{"formula": "Nb11Ge8(0 0 1) surface", "sg": "Pnma, No. 62", "xc": "ML-RPBE", "S adsorption energy (RPBE) [eV]": -2.50}
{"formula": "InGaSeS2(0 1 0) surface", "sg": "Cmc21, No. 36", "xc": "an ML model of the study of adsorption in HSE06+D4 (starting from r²SCAN's structures)", "CO adsorption energy (HSE06+D4) [eV]": -0.15}
{"formula": "MoIr(0 0 1) surface", "sg": "Pmma, No. 51", "xc": "an ML model of the study of adsorption in HSE06+D4 (starting from r²SCAN's structures)", "HSE06-D4 Ead of H [eV]": -0.95}
{"formula": "Pd7VSb2(1 1 8) surface", "sg": "I4/mmm, No. 139", "xc": "ML-BEEF-vdW, on RPBE's structures", "adsorption energy ΔE_ads of CO calculated with the BEEF-vdW functional [eV]": -1.18}
{"formula": "Ta4V2C3As3(2 0 -1) surface", "sg": "C2/c, No. 15", "xc": "ML-RPBE", "S adsorption energy (RPBE) [eV]": -1.34}
{"formula": "Sc3TiPd4(1 1 0) surface", "sg": "P4/mmm, No. 123", "xc": "ML-RPBE", "DFT-RPBE OH adsorption energy [eV]": -1.82}
{"formula": "La4Fe3Co8(0 0 1) surface", "sg": "P4/nmm, No. 129", "xc": "an ML model of the study of adsorption in HSE06+D4 (starting from r²SCAN's structures)", "HSE06-D4 Ead of H [eV]": -0.74}
{"formula": "Cu4AuZn3(1 0 3) surface", "sg": "Pmma, No. 51", "xc": "ML-RPBE", "H adsorption energy (RPBE) [eV]": -0.02}
{"formula": "Y2Pt9Sn(0 0 1) surface", "sg": "Cm, No. 8", "xc": "ML-r²SCAN", "energy of adsorption of CO (r²SCAN meta-GGA) [eV]": -2.00}
{"formula": "HoFe2B(1 1 1) surface", "sg": "Cmme, No. 67", "xc": "ML-r²SCAN", "energy of adsorption of OH (r²SCAN meta-GGA) [eV]": -2.12}
{"formula": "Pr3GaO6(1 1 0) surface", "sg": "Cmc21, No. 36", "xc": "ML-RPBE", "DFT-RPBE CO adsorption energy [eV]": -0.29}
{"formula": "SnSi4(0 1 0) surface", "sg": "Cm, No. 8", "xc": "ML-RPBE", "H adsorption energy (RPBE) [eV]": -0.55}